# Estimates from a network trained on simulations for known or invented materials

We ran ML-r2SCAN on HoZnAsO [P63mc] and found that its bulk modulus B is 99 GPa.

We ran ML-r2SCAN with hybrid band edges on the interface between Hf0.7Nb0.3O1.84N0.2 and AlGaAs2 (remark: a learned potential made the glass; this method failed a lab check) and found that its conduction-edge offset (barrier for electrons) is 0.32 eV.

When a barium substitutional on rubidium (BaRb) in TaRb2CsTe4 [No. 62] is calculated with an ML model of the study of a defect (r2SCAN+rVV10, against HSE06's band edges, with one trapped carrier's self-interaction removed) (remark: further charges may be stable), the formation energy of the defect with the Fermi level at mid-gap, under growth conditions that favour it is 0.41 eV.

We ran ML-HSE06 on Cu6Sc2Si3 [No. 189] and found that its estimated band gap Eg is 0.00 eV.

When Co(0001) on LaInO3(100) (orthorhombic perovskite structure) is calculated with ML-r2SCAN+rVV10 with HSE06 band edges, the barrier height ΦBn is 1.37 eV.

When amorphous S20Sb45Se35 is calculated with ML-r2SCAN+rVV10 (remark: a learned potential made the glass), the E is 20.1 GPa.

We ran ML-r2SCAN+U on Ga16ZnV8BO44 [No. 173] and found that its shear modulus is 82 GPa.

When amorphous Te0.63Zn0.29Ta0.08O1.75 is calculated with ML-r2SCAN (remark: a learned potential made the glass), the ε(0) is 18.6.

We ran ML-r2SCAN on PtAl2 on InAlAs2(001) and found that its interfacial energy γ is 0.94 J/m2.

We ran ML-HSE06 + SOC on the junction between InAs1−xPx (x = 0.375) and In0.6875Al0.125Ga0.1875As0.5P0.5 on a (001) Al0.8125Ga0.1875Sb substrate (remark: this method failed a lab check) and found that its CBO (In0.6875Al0.125Ga0.1875As0.5P0.5 − InAs0.625P0.375) is 0.22 eV.

We ran ML-r2SCAN with HSE06 band edges on O vacancy in Y2OS2 [P21/c] (remark: further charges may be stable) and found that its trap level Et − Ev (+/0) is 2.62 eV.

When a strontium substitutional on barium (SrBa) in BaAlBO3F2 [No. 190] (at the defect's most favorable μ limit) is calculated with ML-r2SCAN with HSE06 band edges (remark: further charges may be stable), the ΔHf (EF = E_VBM + Eg/2) is 0.53 eV.